A fitted model's guesses (not calculations).

formula	theory	remark	result
HgCdTe (Hg fraction 0.4375)–Zn₀.₂₅Cd₀.₄₃₇₅Mg₀.₃₁₂₅Te heterointerface on a (110) CdTe substrate	ML-HSE06 + spin-orbit coupling	this method failed a lab check	valence band lineup (Hg₀.₄₃₇₅Cd₀.₅₆₂₅Te measured from Zn₀.₂₅Cd₀.₄₃₇₅Mg₀.₃₁₂₅Te) 0.38 eV
AlGaN (Al fraction 0.1875)–InAlN (In fraction 0.25) heterointerface on a (10−10) Al₀.₆₈₇₅Ga₀.₃₁₂₅N substrate	ML-HSE06 + spin-orbit coupling	this method failed a lab check	valence band lineup (Al₀.₁₈₇₅Ga₀.₈₁₂₅N measured from In₀.₂₅Al₀.₇₅N) 0.03 eV
GaAsSb (Sb fraction 0.625)–GaAsSb (Sb fraction 0.9375) heterointerface on a (001) InAs substrate	ML-HSE06 + spin-orbit coupling	this method failed a lab check	valence band lineup (GaAs₀.₃₇₅Sb₀.₆₂₅ measured from GaAs₀.₀₆₂₅Sb₀.₉₃₇₅) -0.05 eV
In₀.₁₈₇₅Ga₀.₈₁₂₅As₀.₆₂₅Sb₀.₃₇₅–Si₀.₈₁₂₅Ge₀.₀₆₂₅Sn₀.₁₂₅ heterointerface on a (001) Ge substrate	ML-HSE06 + spin-orbit coupling	this method failed a lab check	valence band lineup (In₀.₁₈₇₅Ga₀.₈₁₂₅As₀.₆₂₅Sb₀.₃₇₅ measured from Si₀.₈₁₂₅Ge₀.₀₆₂₅Sn₀.₁₂₅) 0.44 eV
CdMgTe (Cd fraction 0.0625)–Cd₀.₁₈₇₅Mg₀.₈₁₂₅Se₀.₁₈₇₅Te₀.₈₁₂₅ heterointerface on a (110) InSb substrate	ML-HSE06 + spin-orbit coupling	this method failed a lab check	valence band lineup (Cd₀.₀₆₂₅Mg₀.₉₃₇₅Te measured from Cd₀.₁₈₇₅Mg₀.₈₁₂₅Se₀.₁₈₇₅Te₀.₈₁₂₅) -0.06 eV
Ge–AlAsP (P fraction 0.5625) heterointerface on a (001) GaAs substrate	ML-HSE06 + spin-orbit coupling	this method failed a lab check	valence band lineup (Ge measured from AlAs₀.₄₃₇₅P₀.₅₆₂₅) 1.41 eV
CdSSe (Se fraction 0.0625)–Zn₀.₆₈₇₅Cd₀.₃₁₂₅S₀.₂₅Te₀.₇₅ heterointerface on a (001) InP substrate	ML-HSE06 + spin-orbit coupling	this method failed a lab check	valence band lineup (CdS₀.₉₃₇₅Se₀.₀₆₂₅ measured from Zn₀.₆₈₇₅Cd₀.₃₁₂₅S₀.₂₅Te₀.₇₅) -1.29 eV
In₀.₄₃₇₅Al₀.₁₂₅Ga₀.₄₃₇₅P–GaAsP (P fraction 0.0625) heterointerface on a (110) InAs substrate	ML-HSE06 + spin-orbit coupling	this method failed a lab check	valence band lineup (In₀.₄₃₇₅Al₀.₁₂₅Ga₀.₄₃₇₅P measured from GaAs₀.₉₃₇₅P₀.₀₆₂₅) -0.39 eV
In₀.₃₁₂₅Ga₀.₆₈₇₅As₀.₃₇₅Sb₀.₆₂₅–ZnTe heterointerface on a (001) InAs substrate	ML-HSE06 + spin-orbit coupling	this method failed a lab check	valence band lineup (In₀.₃₁₂₅Ga₀.₆₈₇₅As₀.₃₇₅Sb₀.₆₂₅ measured from ZnTe) 0.59 eV
ZnCdSe (Zn fraction 0.3125)–InAlSb (In fraction 0.4375) heterointerface on a (001) GaSb substrate	ML-HSE06 + spin-orbit coupling	this method failed a lab check	valence band lineup (Zn₀.₃₁₂₅Cd₀.₆₈₇₅Se measured from In₀.₄₃₇₅Al₀.₅₆₂₅Sb) -1.31 eV
In0.875Ga0.125As/Hg0.5Cd0.5S on GaSb(001)	ML-HSE06 + spin-orbit coupling	this method failed a lab check	valence band lineup (In₀.₈₇₅Ga₀.₁₂₅As measured from Hg₀.₅Cd₀.₅S) 0.72 eV
Zn₀.₀₆₂₅Cd₀.₇₅Mg₀.₁₈₇₅S–Ge heterointerface on a (001) Si₀.₆₈₇₅P₀.₃₁₂₅ substrate	ML-HSE06 + spin-orbit coupling	this method failed a lab check	valence band lineup (Zn₀.₀₆₂₅Cd₀.₇₅Mg₀.₁₈₇₅S measured from Ge) -2.09 eV